Calculated results with some random noise added

When substitutional Al on the Ge site directly beside a single Ga atom replacing Ge in rutile GeO2 (P42/mnm) is calculated with approximate HSE06, the CBM-referenced depth of ε(0/-1) is 3.2 eV. We ran approximate HSE06 on the first-neighbour pair formed by the C_i defect and interstitial F in 4H-SiC (P63mc) and found that its -1/-2 transition level relative to the CBM (downward) is 0.52 eV. When the Ge_Zr-Ti_Zr complex in monoclinic ZrO2 is calculated with approximate HSE06, the charge transition level (0/-2) below the conduction band minimum is 0.81 eV. When Ta at a site normally held by Hf as a nearest neighbour of the Al_Hf substitutional defect in polar orthorhombic HfO2 is calculated with approximate HSE06 (remark: some electrons of Al_Hf–Ta_Hf(-5) may be the host's own; Al_Hf–Ta_Hf(-5) may not be converged; some electrons of Al_Hf–Ta_Hf(-6) may be the host's own; Al_Hf–Ta_Hf(-6) may not be converged), the E_C − ε(-5/-6) is 0.5 eV. We ran approximate HSE06 on O on As's site next to interstitial H in zinc-blende AlAs (F-43m) and found that its distance of the +2/0 level below the conduction band is 1.83 eV. We ran approximate HSE06 on Li substituting for Ga paired with a Sn_Ga substitution in β-Ga2O3 and found that its charge transition level (0/-1) below the conduction band minimum is 2.76 eV. When substitutional Ti on the W sublattice in 2H-WS2 is calculated with approximate HSE06, the energy of the -1/-2 transition below the conduction band bottom is 0.58 eV. When P in place of one N atom beside Fe on the Ga site in wurtzite GaN (P63mc) is calculated with approximate HSE06, the 0/-1 transition level relative to the CBM (downward) is 0.58 eV.